Estimates for ideal, clean interfaces

Task: estimate the surrogate r²SCAN+rVV10 result for CdTe(110) on top of YNiSb(100).
Answer: ideal work of separation 1.11 J m⁻²

Q: What does surrogate r²SCAN+rVV10 give for P4/mmm FePt(001) on P42/mnm TiO2(101) (remark: this method failed a lab check: work of separation)?
A: The ideal work of separation is 2.22 J m⁻².